Calculated results with some random noise added

When N substituting for O in β-Ga2O3 is calculated with approximate HSE06, the (+1/0) level measured from the valence band maximum is 1.57 eV.

We ran approximate HSE06 on the V_Si-H_i pair in hafnon (HfSiO4) (remark: v_Si(-4) may not be converged; v_Si can rearrange into a lower defect) and found that its stabilization energy of the pair in v_Si(-4) + H_i(+1) → v_Si–H_i(-3) is 3.79 eV.

When In on Hf's site next to interstitial F in monoclinic HfO2 in P21/c is calculated with approximate HSE06 (remark: In_Hf–F_i(0) can rearrange into a lower defect; the host may rearrange around In_Hf–F_i(0); In_Hf–F_i can rearrange into a lower defect; the host may rearrange around F_i(0); F_i can rearrange into a lower defect), the fixed-charge binding energy (q = 0) is 1.81 eV.

When the Mg_Pt-V_Pt pair in Pt in Fm-3m (fcc) is calculated with approximate r2SCAN, the migration barrier (in all three dimensions) is 1.03 eV.

We ran approximate HSE06 on the B_Si-P_Si complex in orthorhombic Si2N2O and found that its position of the 0/-2 level above the VBM is 5.52 eV.

We ran approximate HSE06 on interstitial Pd diffusion in MgO in Fm-3m (rock-salt, charge 0) and found that its migration energy (in all three dimensions) is 0.08 eV.

When Mn occupying one Ga site in the first coordination shell of H at an interstitial site in α-GaN is calculated with approximate HSE06, the transition level above valence band (+2/+1) is 0.25 eV.

We ran approximate HSE06 on B on Si's site next to N on C's site in 4H-SiC and found that its complex binding energy, B_Si(-1) + N_C(+1) → B_Si–N_C(0) is 0.83 eV.